Surrogate-model predictions

compound, method, remark, work of separation [J/m²]
ScAl₃(111) deposited on hexagonal Si₃N₄(10-10), ML-estimated r2SCAN+rVV10, this method failed a lab check: work of separation, 2.39
CuAu(101) bonded to VSi₂(11−21) (C40 structure), ML-estimated r2SCAN+rVV10, "this method has passed no lab check, and failed one on pairs that react", 2.57
TiIr₃(100) deposited on Gd₃NbO₇(010), ML-estimated r2SCAN+rVV10, this method failed a lab check: work of separation, 1.47
Sr₃Ti₂O₇(001) deposited on ScF₃(110), ML-estimated r2SCAN+rVV10, -, 0.96
TbN(100) deposited on CaS(100), ML-estimated r2SCAN+rVV10, -, 0.6
R-3m Sb(0001) on R-3 MgTiO3(0001), ML-estimated r2SCAN+rVV10, this method failed a lab check: work of separation, 0.36
Nb₂GaC(0001) deposited on NiSi₂(111), ML-estimated r2SCAN+rVV10, -, 3.93
HfSi(210) deposited on SrSb₂O₆(10-12), ML-estimated r2SCAN+rVV10, this method failed a lab check: work of separation, 2.43
ThSe(100) deposited on WTe₂(001), ML-estimated r2SCAN+rVV10, -, 0.83
P6/mmm TiB2(0001) on C2/m Zn2V2O7(021), ML-estimated r2SCAN+rVV10, this method failed a lab check: work of separation, 4.4
Fm-3m Al(110) on Fm-3m Ar(100), ML-estimated r2SCAN+rVV10, this method failed a lab check: work of separation, 0.15
Pbam Y4C5(010) on Fm-3m LaTe(100), ML-estimated r2SCAN+rVV10, -, 1.7